Surrogate-model predictions

| formula | method | remark | work of separation [J/m²] |
|---|---|---|---|
| trigonal Ta2C(10-10) on hexagonal TiB2(0001) | ML-estimated r2SCAN+rVV10 | - | 6.29 |
| orthorhombic Cu3Sn(100) on rhombohedral MgPdF6(01-12) | ML-estimated r2SCAN+rVV10 | this method failed a lab check: work of separation | 2.08 |
| hexagonal Nb2GaC(0001) on trigonal SiO2(10-10) | ML-estimated r2SCAN+rVV10 | this method failed a lab check: work of separation | 3.47 |
| cubic InP(100) on ReO3-type ScF3(100) | ML-estimated r2SCAN+rVV10 | - | 0.96 |